CuV on amorphous HfSiO4; ML-r²SCAN (remark: a learned potential made the glass); unrelaxed work of separation 1.0 J/m²
Be3W on amorphous HfO2; ML-r²SCAN (remark: a learned potential made the glass); unrelaxed work of separation 3.4 J/m²
Cu/SiO2; ML-r²SCAN (remark: a learned potential made the glass); unrelaxed work of separation 0.5 J/m²
crystalline W3MgN4/HfO2; ML-r²SCAN (remark: a learned potential made the glass); unrelaxed work of separation 2.0 J/m²
crystalline NiMoN2/Al2O3; ML-r²SCAN (remark: a learned potential made the glass); unrelaxed work of separation 1.4 J/m²
PtTi on amorphous HfO2 with 2 O/nm² between them; ML-r²SCAN (remark: a learned potential made the glass); unrelaxed work of separation 3.8 J/m²
largely disordered AlCd/Al2O3, interfacial oxygen 2 nm⁻²; ML-r²SCAN (remark: a learned potential made the glass); unrelaxed work of separation 2.2 J/m²
Hf3Au/Al2O3, interfacial oxygen 4.5 nm⁻²; ML-r²SCAN (remark: a learned potential made the glass); unrelaxed work of separation 3.1 J/m²
V3Ag/HfO2; ML-r²SCAN (remark: a learned potential made the glass); unrelaxed work of separation 1.8 J/m²
crystalline BiLuN2/HfO2, interfacial oxygen 4.5 nm⁻²; ML-r²SCAN (remark: a learned potential made the glass); unrelaxed work of separation 3.5 J/m²
crystalline NbSnC2/SiO2; ML-r²SCAN (remark: a learned potential made the glass); unrelaxed work of separation 0.3 J/m²
Sn3Be/ZrO2; ML-r²SCAN (remark: a learned potential made the glass); unrelaxed work of separation 1.3 J/m²
Hf3Ru/ZrO2; ML-r²SCAN (remark: a learned potential made the glass); unrelaxed work of separation 4.1 J/m²
crystalline MnTlC2/ZrO2; ML-r²SCAN (remark: a learned potential made the glass); unrelaxed work of separation 1.1 J/m²
BiPd on amorphous HfO2; ML-r²SCAN (remark: a learned potential made the glass); unrelaxed work of separation 0.2 J/m²
Sr3Al/ZrO2, interfacial oxygen 4.5 nm⁻²; ML-r²SCAN (remark: a learned potential made the glass); unrelaxed work of separation 3.3 J/m²
largely disordered AlBa/ZrO2, interfacial oxygen 4.5 nm⁻²; ML-r²SCAN (remark: a learned potential made the glass); unrelaxed work of separation 2.9 J/m²
crystalline Zr3TaC4/ZrO2; ML-r²SCAN (remark: a learned potential made the glass); unrelaxed work of separation 2.0 J/m²
V3Bi/HfSiO4; ML-r²SCAN (remark: a learned potential made the glass); unrelaxed work of separation 0.3 J/m²
crystalline CdN on amorphous Al2O3 with 2 O/nm² between them; ML-r²SCAN (remark: a learned potential made the glass); unrelaxed work of separation 2.2 J/m²
BiZn on amorphous SiO2; ML-r²SCAN (remark: a learned potential made the glass); unrelaxed work of separation 0.0 J/m²
Tl3Pt on amorphous Al2O3; ML-r²SCAN (remark: a learned potential made the glass); unrelaxed work of separation 0.3 J/m²
crystalline Zr3Mg on amorphous HfO2 with 4.5 O/nm² between them; ML-r²SCAN (remark: a learned potential made the glass); unrelaxed work of separation 3.4 J/m²
Co3Bi/HfO2, interfacial oxygen 2 nm⁻²; ML-r²SCAN (remark: a learned potential made the glass); unrelaxed work of separation 1.1 J/m²